Estimates, from a fitted model

# ML-estimated thermal conductivity λ [W/(cm K)]; ML-estimated Debye temperature θ_D [K]; ML-estimated volume per atom [Å³]; ML-estimated bulk modulus [gigapascals]
InAs<sub>0.966</sub>Te<sub>0.034</sub> = 0.123 240 28.0 58
GeSTe<sub>9</sub>Tl<sub>6</sub> = 0.00327 121 33.1 22
WSnLi<sub>2</sub>O<sub>6</sub> = 0.0380 471 10.62 120
Ge0.97Mn0.002Fe0.018Mg0.005CO3 = 0.057 289 15.84 20
Ca<sub>0.7056</sub>Ba<sub>0.3024</sub>Mg<sub>0.984</sub>Fe<sub>0.005</sub>Mn<sub>0.003</sub>C<sub>2</sub>O<sub>6</sub> = 0.0362 513 10.99 90
InP<sub>0.87</sub>Sb<sub>0.13</sub> = 0.114 280 26.4 65
Cs<sub>4</sub>GeCl<sub>6</sub> = 0.00354 136 35.9 13
LiY<sub>0.7</sub>Lu<sub>0.3</sub>F<sub>4</sub> = 0.0432 401 11.83 80
SbS = 0.0144 202 25.5 27
Yb<sub>3</sub>B<sub>5</sub>O<sub>12</sub> = 0.076 598 9.85 170
Si0.06Ge0.94O2 = 0.110 421 12.66 65
WS<sub>0.66</sub>Se<sub>1.34</sub> = 0.284 244 19.53 55
Cs<sub>0.06</sub>Rb<sub>0.94</sub>Cl = 0.0187 164 36.3 17
C2/m Yb2C1.2Si0.8O7 = 0.0373 454 11.53 130
Mg<sub>1.45</sub>In<sub>1.1</sub>Ti<sub>0.3825</sub>Hf<sub>0.0675</sub>O<sub>4</sub> = 0.0358 533 11.23 160
LiIn<sub>0.89</sub>Lu<sub>0.11</sub>F<sub>4</sub> = 0.0259 350 11.73 63
TlLaS<sub>2</sub> = 0.0122 195 28.5 40
orthorhombic IOCl (Pmmn, No. 59) = 0.0145 153 24.4 15
Sr<sub>4.86</sub>Nd<sub>0.14</sub>I<sub>3</sub>O<sub>12</sub>F = 0.0100 286 16.81 53
Mg<sub>2</sub>Ge<sub>0.55</sub>Si<sub>0.45</sub> = 0.0403 515 21.5 54
Zr<sub>0.7</sub>Y<sub>0.3</sub>O<sub>1.926</sub> = 0.0302 547 12.22 160
Sn<sub>3</sub>Ca<sub>4</sub>K<sub>4</sub> = 0.0111 223 36.7 23
Sr3B2Te6 = 0.0100 156 32.1 25
Sb3Pd = 0.121 210 24.7 80
BiAsSe3 = 0.0062 179 26.1 38
Rb<sub>3</sub>AsSe<sub>3</sub> = 0.0067 141 35.6 14
ZnSc<sub>2</sub>Ba<sub>9</sub>B<sub>6</sub>S<sub>22</sub> = 0.0090 256 23.9 40
Tl<sub>2</sub>GeTe<sub>2.4</sub>O<sub>0.6</sub> = 0.00382 118 30.6 21
GaHo<sub>3</sub>S<sub>6</sub> = 0.0172 287 22.3 78
Gd<sub>2</sub>Mo<sub>0.4</sub>Cr<sub>0.6</sub>O<sub>6</sub> = 0.0230 363 13.24 120
Ga<sub>2</sub>Ca<sub>5</sub>P<sub>6</sub> = 0.0226 384 22.4 60
Zn<sub>0.8</sub>Pd<sub>0.2</sub>Re<sub>2</sub>O<sub>8</sub> = 0.0244 239 16.33 33